About these data: all values are estimated by a machine-learned model of the named method and are neither calculated nor measured. Some random noise has been added.

Checked the surrogate r²SCAN segregation energy per dopant atom for gallium on a host lattice site located at the Si(110)/Hf boundary (remark: an idealized interface) and got -0.85 eV.
With surrogate r2SCAN+rVV10, the relaxed separation work (lower of the values for leaving the impurity on the film or on the substrate) for an interface holding 1.2e15 oxygen atoms per square centimetre between Au(111) and Sr-terminated SrHfO3(101) (remark: this method failed a lab check: a work of adhesion's change between two substrates) is about 1.3 J m-2.
Surrogate r²SCAN puts the relaxed work of adhesion for K(110) in contact with YB6(111) across an interface containing 9.7 nitrogen atoms per square nanometre (remark: not checked against measurements) at 1.3 J m-2.
Surrogate r2SCAN+rVV10 puts the interfacial work of separation for the CuAu(101)/rock salt-type TaN(110) interface after the addition of 6.1e14 hydrogen atoms per square centimetre (remark: this method has passed no lab check, and failed one on pairs that react) at 1.4 J m-2.
Using surrogate r²SCAN, we find that the interfacial work of separation for Sr(111) bonded to W-terminated WC(0001) with a sheet density of 6.0e14 chlorine atoms per cm² in between (remark: not checked against measurements) is 1.8 J m-2.
For the interstitial binding energy (relative to the existing neutral cluster and a distant neutral interstitial, positive if bound) of the complex formed when interstitial aluminum joins a vacant site bordered by four Ge in substitutional positions in diamond cubic Si (Fd-3m), surrogate HSE06 yields 5.81 eV.
We consider the Cu(001)/ZrN(001) stack with 8.4 atoms of nitrogen per square nanometre between the layers (remark: not checked against measurements), for which the surrogate r²SCAN relaxed adhesion energy (work per area to split the interface, minimized over which surface keeps the impurity) is 1.6 J m-2.
With exchange and correlation described by surrogate r²SCAN, the bulk-to-interface segregation energy for an interstitial carbon atom at an interface site in the Hf2Cu/SiGe(110) stack (remark: an idealized interface) is -2.73 eV.
At the surrogate r²SCAN level, the relaxed separation energy per unit area for Sn(100) on V-terminated V2AlC(0001) with manganese at an areal density of 7.0 nm^-2 between them (remark: not checked against measurements) is about 3.33 J m-2.
